formula	functional	electron Schottky barrier [eV]
CuPd(110)/LiCl(001) (rock salt structure) stack	ML-r2SCAN+rVV10 with HSE06 band edges	4.14
Fe(110)/Ca-terminated CaSnO3(010) (orthorhombic perovskite structure) stack	ML-r2SCAN+rVV10 with HSE06 band edges	0.27